Estimates for ideal, clean interfaces

ML-estimated r2SCAN+rVV10 predicts that fcc Cu(100) with a cubic LaMg₂(100) overlayer has a W_sep of 2.3 J/m^2. ML-estimated r2SCAN+rVV10 gives tetragonal RbN₃(001) with a tetragonal KGa₃(112) overlayer a W_sep of 0.4 J/m^2. ML-estimated r2SCAN+rVV10 gives trigonal CaCd₂Sb₂(10-11) with an α-MoB(001) overlayer (remark: this method failed a lab check: work of separation) a W_sep of 1.3 J/m^2. ML-estimated r2SCAN+rVV10 predicts that Fddd RuGa2(001) on R3m MoS2(0001) has a W_sep of 0.7 J/m^2.